Estimates, from a fitted model

# ML-estimated heat of formation [eV/atom]; ML-estimated shear modulus [GPa]
Ti6Si5: -0.8, 100
Gd3Ga11: -0.51, 39
AlHg2SbBr4: -0.77, 7.0
RbH2NO3: -0.9, 7.0
GST-427 (Ge4Sb2Te7): -0.19, 21
trisodium phosphate (Na3PO4): -2.5, 29
MnC2: 0.30, 58
Sc0.5Yb1.5Si2O7 (C2/m): -3.5, 69